Estimated by a model fitted to DFT

1. Ta5N6(0001) on trigonal Pr2O3(0001): surrogate r2SCAN+rVV10 (remark: this method failed a lab check: work of separation) work of separation 1.83 J/m²
2. Cu2ZnSnS4(100) on CaSb2O6(10-12): surrogate r2SCAN+rVV10 work of separation 1.08 J/m²
3. P63/mmc Ru2B3(10-10) on Pm-3m SrMg(110): surrogate r2SCAN+rVV10 work of separation 2.64 J/m²
4. Ra(110) on V3S(110): surrogate r2SCAN+rVV10 work of separation 1.34 J/m²